Estimates, from a fitted model

For each compound: ML-estimated energy gap [eV]; ML-estimated total thermal conductivity [W/(m K)]; ML-estimated electronic dielectric constant; ML-estimated static dielectric constant
Ba0.81La0.19B6, 1.93 18.3 8.0 13.0
Pb₀.₄SeSn₀.₆, 0.20 1.02 27.3 229
Cd₀.₈Sr₀.₂Se, 1.94 1.27 6.3 11.7
Cu₁.₁Pt₀.₈₃Pd₀.₁₄Bi₀.₉₇S₂.₅₁₆Te₀.₄₄₄ (P2₁2₁2₁, #19), 0.69 1.01 15.3 28.1
Ca₄Si₀.₁C₁.₉N₄F₅, 5.27 3.03 2.60 8.7
SmIO (P4/nmm, #129), 4.34 2.78 4.63 11.9
Ca₁.₇Sr₀.₃CdP₂, 1.89 2.27 8.4 16.2
BiTeAsSe2, 0.34 0.67 29.8 144